In place of calculations or measurements, all entries below give a machine-learned model's estimate of what the named method would yield. Some random noise has been added.

The short answer is that the ML-predicted HSE06 trapping energy (energy released when the neutral cluster binds one more neutral interstitial) for the complex formed when interstitial Na joins a complex of one vacancy and one Al on adjoining lattice sites in Ge is 1.5 eV.
The table lists the ML-predicted HSE06 interstitial trapping energy for Si containing one O atom in an interstitial position attached to the Te2V cluster (remark: all defects neutral) as 2.8 eV.
Q: What is the ML-predicted HSE06 pair dissociation energy (energy needed to split the neutral pair into isolated neutral defects) for one Sc atom in place of a host Ge atom and a single Al atom replacing Si side by side in SiGe, ordered as zinc blende (the real alloy is random)? A: about 0.85 eV.
The ML-predicted HSE06 data give the complex binding energy (sum of the two neutral formation energies minus that of the neutral pair) for germanium containing the Ni_Ge substitutional defect and the Pd interstitial as nearest neighbours as 1.21 eV.
The entry for SiGe, ordered as zinc blende (the real alloy is random) with N occupying one Si site sitting right next to the Co_i defect records the ML-predicted HSE06 pair binding energy (energy of the isolated neutral defects minus that of the neutral pair) as about 1.32 eV.
The ML-predicted HSE06 functional places the neutral binding energy (referenced to the two isolated neutral defects, positive if pairing is favoured) for the 1NN complex of substitutional Re on the Si site with one Ta atom in place of a host Ge atom in SiGe at 2.7 eV.
ML-predicted HSE06 | an extra Ti atom between lattice sites and W at an interstitial site side by side in silicon | pair binding energy (neutral charge states, negative if unbound) | 0.7 eV
For Nb substituting for Ge and Al occupying one Si site on neighbouring sites in SiGe, ordered as zinc blende (the real alloy is random), ML-predicted HSE06 gives the defect binding energy (pair and separate parts all uncharged, positive means bound) as 0.7 eV.
For reference, the ML-predicted HSE06 stepwise interstitial binding energy for the defect in Ge made by adding B at an interstitial site to a vacant site bordered by one Sn in substitutional positions (remark: all defects neutral) is 5.5 eV.
For reference, the ML-predicted HSE06 interstitial trapping energy (energy before capture minus energy after, neutral charge states throughout) for a vacancy whose nearest neighbours include three Ge in silicon after capturing the vanadium interstitial is 3.3 eV.
According to ML-predicted HSE06, the binding energy (drop in energy from two distant neutral defects to one neutral pair) for the 1NN complex of H occupying one Ge site with Sb at a site normally held by Ge in germanium equals 1.5 eV.
The ML-predicted HSE06 prediction for the pairwise binding energy of interstitial Al and Ag substituting for Si in adjacent positions in the SiGe lattice (remark: all defects neutral) is about 2.9 eV.
When a vacancy left by a missing Ge atom directly beside Mg occupying one Ge site in SiGe, ordered as zinc blende (the real alloy is random) is treated with ML-predicted HSE06, the neutral-pair binding energy is about 2.5 eV.
Evaluating the pair binding energy (neutral charge states, negative if unbound) for a pair of adjacent defects in germanium comprising an interstitial Zr atom and S on a host lattice site with ML-predicted HSE06 gives 1.9 eV.
ML-predicted HSE06 puts the incremental interstitial binding energy for the Zr_i defect trapped by a vacant site bordered by one Be in substitutional positions in germanium (remark: all defects neutral) at about 3.3 eV.
When the first-neighbour pair formed by a single Cr interstitial and the Ca_Ge substitutional defect in SiGe (F-43m) is treated with ML-predicted HSE06, the association energy (energy released on pairing, with all species neutral) is about 2.32 eV.
